- Sr2MnTeO6 [P21/c]: ML-r2SCAN+rVV10 (remark: without LO-TO splitting) maximum zone-center phonon frequency (no LO-TO splitting) 716 cm⁻¹
- monoclinic RbY<sub>2</sub>RuO<sub>6</sub> [P2<sub>1</sub>/c]: ML-r2SCAN (remark: without LO-TO splitting) maximum zone-center phonon frequency (no LO-TO splitting) 713 cm⁻¹
- Ba6Sb3O14 [P3]: ML-r2SCAN (remark: without LO-TO splitting) maximum zone-center phonon frequency (no LO-TO splitting) 724 cm⁻¹
- SrMgFe4O8 [P-31m]: ML-PBEsol+U (remark: without LO-TO splitting) maximum zone-center phonon frequency (no LO-TO splitting) 775 cm⁻¹
- orthorhombic CuBe<sub>2</sub>BS<sub>4</sub> [Pmc2<sub>1</sub>]: ML-r2SCAN (remark: without LO-TO splitting) maximum zone-center phonon frequency (no LO-TO splitting) 710 cm⁻¹
- cubic ZnSi<sub>23</sub> [Pm-3n]: ML-r2SCAN (remark: without LO-TO splitting) maximum zone-center phonon frequency (no LO-TO splitting) 497 cm⁻¹
- monoclinic KMo<sub>5</sub>O<sub>13</sub> [P2<sub>1</sub>]: ML-r2SCAN+U (remark: without LO-TO splitting) maximum zone-center phonon frequency (no LO-TO splitting) 887 cm⁻¹
- rhombohedral YPaO<sub>4</sub> [R-3m]: ML-r2SCANh (remark: without LO-TO splitting) maximum zone-center phonon frequency (no LO-TO splitting) 622 cm⁻¹
- orthorhombic Cs<sub>3</sub>CaSc<sub>3</sub>Al<sub>2</sub>Cd<sub>3</sub>Te<sub>13</sub> [Pmn2<sub>1</sub>]: ML-r2SCAN+rVV10 (remark: without LO-TO splitting) maximum zone-center phonon frequency (no LO-TO splitting) 353 cm⁻¹
- CuAuO3 [Pbcm]: ML-r2SCAN (remark: without LO-TO splitting) maximum zone-center phonon frequency (no LO-TO splitting) 666 cm⁻¹
- GeAlO3 [R-3]: ML-HSE06 (remark: without LO-TO splitting) maximum zone-center phonon frequency (no LO-TO splitting) 824 cm⁻¹
- monoclinic Mg<sub>4</sub>NiO<sub>5</sub> [P2/m]: ML-r2SCAN+U (remark: without LO-TO splitting) maximum zone-center phonon frequency (no LO-TO splitting) 599 cm⁻¹
- trigonal barium oxide [P3m1]: ML-r2SCAN (remark: without LO-TO splitting) maximum zone-center phonon frequency (no LO-TO splitting) 268 cm⁻¹
- orthorhombic VZnGa<sub>2</sub>Si<sub>3</sub>P<sub>8</sub> [P2<sub>1</sub>2<sub>1</sub>2<sub>1</sub>]: ML-r2SCAN (remark: without LO-TO splitting) maximum zone-center phonon frequency (no LO-TO splitting) 504 cm⁻¹
- WB12 [Fm-3m]: ML-r2SCAN (remark: without LO-TO splitting) maximum zone-center phonon frequency (no LO-TO splitting) 1076 cm⁻¹
- rhombohedral LiTl(CO<sub>3</sub>)<sub>2</sub> [R-3]: ML-r2SCAN (remark: without LO-TO splitting) maximum zone-center phonon frequency (no LO-TO splitting) 1441 cm⁻¹
- triclinic Sr<sub>2</sub>La<sub>2</sub>MgMnO<sub>8</sub> [P-1]: ML-r2SCAN+U (remark: without LO-TO splitting) maximum zone-center phonon frequency (no LO-TO splitting) 705 cm⁻¹
- monoclinic AlCoGe<sub>2</sub>S<sub>5</sub> [P2<sub>1</sub>/m]: ML-r2SCAN (remark: without LO-TO splitting) maximum zone-center phonon frequency (no LO-TO splitting) 453 cm⁻¹
- Na<sub>4</sub>Ga<sub>3</sub>Si<sub>3</sub>O<sub>12</sub>Cl sodalite: ML-r2SCAN (remark: without LO-TO splitting) maximum zone-center phonon frequency (no LO-TO splitting) 1034 cm⁻¹
- triclinic V<sub>2</sub>Ni<sub>2</sub>As<sub>3</sub>O<sub>14</sub> [P1]: ML-r2SCAN+U (remark: without LO-TO splitting) maximum zone-center phonon frequency (no LO-TO splitting) 940 cm⁻¹
- rhombohedral Ca<sub>7</sub>Gd<sub>14</sub>Zr<sub>7</sub>MnO<sub>43</sub> [R3]: ML-r2SCAN+U (remark: without LO-TO splitting) maximum zone-center phonon frequency (no LO-TO splitting) 677 cm⁻¹
- monoclinic RaVSe<sub>3</sub> [Cc]: ML-r2SCAN (remark: without LO-TO splitting) maximum zone-center phonon frequency (no LO-TO splitting) 359 cm⁻¹
- triclinic Zn<sub>5</sub>W<sub>3</sub>O<sub>20</sub> [P1]: ML-r2SCAN+U (remark: without LO-TO splitting) maximum zone-center phonon frequency (no LO-TO splitting) 1224 cm⁻¹
- orthorhombic Ca<sub>4</sub>Zn<sub>3</sub>CuTe<sub>8</sub> [Cmce]: ML-r2SCAN+rVV10 (remark: without LO-TO splitting) maximum zone-center phonon frequency (no LO-TO splitting) 225 cm⁻¹
- orthorhombic Mn<sub>3</sub>SiTe<sub>2</sub>Se<sub>2</sub> [Pnma]: ML-r2SCANh (remark: without LO-TO splitting) maximum zone-center phonon frequency (no LO-TO splitting) 376 cm⁻¹
- monoclinic ordered SrSe<sub>0.25</sub>Te<sub>0.75</sub> [C2/m]: ML-r2SCAN+rVV10 (remark: without LO-TO splitting) maximum zone-center phonon frequency (no LO-TO splitting) 154 cm⁻¹
- BaSO3 [R3m]: ML-r2SCAN (remark: without LO-TO splitting) maximum zone-center phonon frequency (no LO-TO splitting) 928 cm⁻¹
- KLi3Ba4Fe2Nb6O24 [R3m]: ML-PBEsol+U (remark: without LO-TO splitting) maximum zone-center phonon frequency (no LO-TO splitting) 844 cm⁻¹
- trigonal Na<sub>2</sub>(NH<sub>3</sub>)<sub>2</sub>B<sub>12</sub>H<sub>12</sub> [P-3m1]: ML-r2SCAN+rVV10 (remark: without LO-TO splitting) maximum zone-center phonon frequency (no LO-TO splitting) 3089 cm⁻¹
- MnKSe2Br [C2/m]: ML-r2SCAN+rVV10 (remark: without LO-TO splitting) maximum zone-center phonon frequency (no LO-TO splitting) 265 cm⁻¹
- tetragonal BiPdOTe [P4/nmm]: ML-r2SCAN (remark: without LO-TO splitting) maximum zone-center phonon frequency (no LO-TO splitting) 399 cm⁻¹
- cubic Hf<sub>2</sub>ScTiAl<sub>3</sub>CdN<sub>4</sub> [Pm-3m]: ML-r2SCAN (remark: without LO-TO splitting) maximum zone-center phonon frequency (no LO-TO splitting) 645 cm⁻¹